Surrogate-model predictions

α-quartz GeO$_{2}$ [P3$_{1}$21], Sc–As complex (Sc$_{\mathrm{Ge}}$–As$_{\mathrm{O}}$) / estimated DFT-HSE06 (remark: shallow levels aren't counted) / (0/-1) acceptor level above the valence band: 3.58 eV
HfO2 [Pca21], Be on Hf's site next to C on O's site / surrogate DFT-HSE06 (remark: shallow levels aren't counted) / (+2/0) transition level above the valence band: 3.69 eV
wurtzite GaN [P63mc], Ag on Ga's site next to Fe on Ga's site / ML-DFT-HSE06 (remark: shallow levels aren't counted) / (-1/-2) double acceptor level above the valence band: 1.8 eV
4H-SiC, Se–O complex (Se$_{\mathrm{Si}}$–O$_{\mathrm{C}}$) / estimated DFT-HSE06 (remark: shallow levels aren't counted) / (+1/0) donor level above the valence band: 2.26 eV
zinc-blende CdTe [F-43m], N–I complex (N$_{\mathrm{i}}$–I$_{\mathrm{Te}}$) / ML-DFT-HSE06 (remark: shallow levels aren't counted) / (+1/0) donor level above the valence band: 0.21 eV
monoclinic ZrO$_{2}$, H–Fe complex (H$_{\mathrm{i}}$–Fe$_{\mathrm{Zr}}$) / estimated DFT-HSE06 (remark: shallow levels aren't counted) / (-1/-3) transition level above the valence band: 4.61 eV
zinc-blende GaAs, Zn–Sr complex (Zn$_{\mathrm{Ga}}$–Sr$_{\mathrm{Ga}}$) / estimated DFT-HSE06 (remark: shallow levels aren't counted) / (+1/0) donor level above the valence band: 0.01 eV
InGaZnO4 [P2/m], Be on Zn's site next to Ta on Zn's site, an ordered alloy / ML-estimated DFT-HSE06 (remark: shallow levels aren't counted) / (+2/+1) double donor level above the valence band: 2.76 eV
rhombohedral perovskite AlLaO$_{3}$, P–Fe complex (P$_{\mathrm{O}}$–Fe$_{\mathrm{Al}}$) / ML-DFT-HSE06 (remark: shallow levels aren't counted) / (+3/+1) transition level above the valence band: 1.93 eV
bixbyite In$_{2}$O$_{3}$ [Ia-3], O–F complex (O$_{\mathrm{i}}$–F$_{\mathrm{O}}$) / ML-DFT-HSE06 (remark: shallow levels aren't counted) / (+2/+1) double donor level above the valence band: 0.48 eV
fluorite CeO$_{2}$, P–La complex (P$_{\mathrm{Ce}}$–La$_{\mathrm{Ce}}$) / surrogate DFT-HSE06 (remark: shallow levels aren't counted) / (+1/0) donor level above the valence band: 0.76 eV
diamond cubic Si, Li–Ag complex (Li$_{\mathrm{i}}$–Ag$_{\mathrm{Si}}$) / ML-DFT-HSE06 (remark: shallow levels aren't counted) / (+1/0) donor level above the valence band: 0.36 eV